Surrogate-model predictions (not simulated directly)

With ML-DFT-r2SCAN, we obtain for Ni12RhSn3 intermetallic in Cm, no. 8 a magnetic moment per atom of 0.284 μB/atom.
Calculations on praseodymium chromium niobium oxide (Pr7CrNb8O32) in C2, no. 5 with ML-r²SCAN shifted to the HSE06 gap yield a n∞ of 2.10.
With ML-DFT-r2SCAN, we obtain for KRbSbPF8 in P-3m1, no. 164 a non-SOC r2SCAN band gap of 4.36 eV.
With ML-DFT-r2SCAN, we obtain for molybdenum chromium silicide (MoCr2Si6) in C222, no. 21 an elastic stiffness C44 of 161.3 GPa.
With ML-r²SCAN+U, we obtain for Fe2B3AsO8 in P-62c, no. 190 a logarithmic volume derivative of the magnetic moment of 0.05.
With ML-DFT-r2SCAN, we obtain for barium cerium nitride (BaCeN2) in P63/mmc, no. 194 a maximum phonon frequency of 494 1/cm.
Calculations on La4Sc2Al4Ga2Pd9 in P4/mmm, no. 123 with ML-DFT-r2SCAN yield a Poisson's ratio (μ) of 0.390.
Calculations on RhIr4 in I4/m with ML-DFT-r2SCAN yield an estimated SOC-corrected band gap of 0.00 eV.
With ML-DFT-r2SCAN, we obtain for calcium ruthenium silicide (CaRu2Si3) in P6/mmm, no. 191 an optical reflectivity R at 450 nm of 40.8 %.
With ML-DFT-r2SCAN, we obtain for Ag2HVO4 in R-3c, no. 167 an energy offset of the second conduction band from the first of 0.06 eV.
Calculations on copper nickel germanide (CuNiGe) in P-62m, no. 189 with ML-DFT-r2SCAN yield an imaginary dielectric function ε2 (interband only) at 1 eV of 32.4.
Calculations on C13H22O4 in P-1, no. 2 with ML-r²SCAN+U yield a phonon free energy at 50 K of 208.4 meV atom⁻¹.
Calculations on CaYCuAu in Amm2 with ML-DFT-r2SCAN yield an elastic stiffness C66 of 29.0 GPa.
Calculations on Mg6PdGa2 intermetallic in Immm, no. 71 with ML-DFT-r2SCAN yield an imaginary dielectric function ε2 (interband only) at 3 eV of 9.7.
Calculations on thallium indium tungsten oxide (TlInW2O8) in P-3m1, no. 164 (at 300 K) with ML-DFT-r2SCAN yield a κ_lat of 0.99 W/m-K.
With ML-DFT-r2SCAN, we obtain for IrNi6Ge in P4/mmm an energy of the lowest non-ferromagnetic order relative to the ferromagnetic state of 18 meV per magnetic atom.
Calculations on the (0001) face of zirconium gallium oxide (Zr2GaO) in R-3m, no. 166 with ML-DFT-r2SCAN yield a direction-averaged surface stress (tensile positive) of 1.08 N/m.
With ML-DFT-r2SCAN, we obtain for Y12ZrTlCo4Rh2 in Fmm2, no. 42 a SOC-corrected cohesive energy of 4.56 eV atom⁻¹.
Calculations on Sc3Ni2RhSn3 intermetallic in P-62m, no. 189 with ML-DFT-r2SCAN yield an elastic stiffness C33 of 133 GPa.
With ML-r²SCAN shifted to the HSE06 gap, we obtain for magnesium palladium oxide (Mg2PdO4) in Imma, no. 74 an optical absorption edge at 10 μm⁻¹ (direct transitions only) of 3.71 eV.
With ML-r²SCAN+rVV10, we obtain for europium strontium sulfide (EuSr2S3) in P-3m1, no. 164 (at 300 K) an isochoric volumetric heat capacity of 1.47 MJ/(m³ K).
Calculations on amorphous La36Ca34Ti30 with ML-DFT-r2SCAN (remark: a learned potential made the glass) yield an average coordination number of 12.0.
With ML-r²SCAN+rVV10, we obtain for NiIrS4 in P2/m an AU of 3.0.
Calculations on CaHf11Be7C14N33 in P4/mmm, no. 123 with ML-DFT-r2SCAN yield a ΔHf (incl. SOC) of -0.84 eV atom⁻¹.
With ML-r²SCAN+SOC, we obtain for strontium lanthanum copper selenide (SrLaCuSe3) in P21/m, no. 11 an α (VB spin splitting) of 0.0000 eV Å.
With ML-r²SCAN+rVV10, we obtain for CuAu (101)/orthorhombic perovskite-type LaGaO3 (010) an interface spacing of 1.75 angstrom.
With ML-r²SCAN with HSE06 band edges, we obtain for a V_O center in PtGeO3 in I4/m, no. 87 (remark: further charges may be stable) an Ec − ε(-/0) of 0.55 eV.
Calculations on Mg3TaSc2Ru2 intermetallic in R-3m, no. 166 with ML-DFT-r2SCAN yield a magnetic moment per atom of 0.000 μB/atom.
With ML-DFT-r2SCAN, we obtain for TaTi3Nb10B4C9 in P2/m a r.m.s. Fermi speed of 4.60 ×10⁵ m/s.
Calculations on TaCr2 in P63/mmc with ML-DFT-r2SCAN yield an imaginary dielectric function ε2 (interband only) at 1 eV of 39.1.
Calculations on Y2FeSb4B4 in Fmmm, no. 69 with ML-DFT-r2SCAN yield an imaginary dielectric function ε2 (interband only) at 1.5 eV of 22.5.
Calculations on bismuth palladium germanide (Bi7Pd2Ge2) in Imm2, no. 44 with ML-DFT-r2SCAN yield a real dielectric function ε1(633 nm) of -12.8.